Machine-learning estimates, not calculations

At the ML-HSE06 level, an extra C atom between lattice sites next to substitutional N on the O site in Hf0.5Zr0.5O2 in hafnia's polar orthorhombic form, with Hf and Zr in alternate (001) planes shows a complex binding energy, N_O(-1) + C_i(+4) → N_O–C_i(+3) of 2.32 eV.

At the ML-r2SCAN level, interstitially diffusing H [+1] in MoS2 (bulk 2H) shows a migration barrier of 0.55 eV.

At the ML-estimated HSE06 level, the V_Si-N_i complex in SiGe, ordered as zinc blende (the real alloy is random) shows a binding energy for all-neutral constituents of 1.87 eV.

At the ML-predicted HSE06 level, P at a site normally held by Hf directly beside the Mg-on-Hf substitution in monoclinic HfO2 (P21/c) shows a pair binding energy (Mg_Hf(-2) + P_Hf(+1) → Mg_Hf–P_Hf(-1)) of 0.96 eV.

At the ML-HSE06 level, the Cu_Sn-K_i complex in rutile SnO2 (P42/mnm) shows a binding energy (attraction positive) for Cu_Sn(-2) + K_i(+1) → Cu_Sn–K_i(-1) of 1.54 eV.

According to ML-estimated HSE06, S occupying one O site with the Zn-on-Al substitution as its nearest neighbour in alpha-Al2O3 (R-3c) (remark: shallow levels aren't counted) has an energy of the 0/-1 transition above the valence band top of 2.35 eV.

According to surrogate HSE06, the first-neighbour pair formed by a single Ag atom replacing Ge and P on the Ge sublattice in quartz-type GeO2 (remark: shallow levels aren't counted) has an energy of the +1/0 transition above the valence band top of 1.12 eV.

At the ML-HSE06 level, scandium replacing an indium atom next to a V_In vacancy in bixbyite In2O3 shows a binding energy (Fermi level at the host's own trapped hole's level) of 0.2 eV.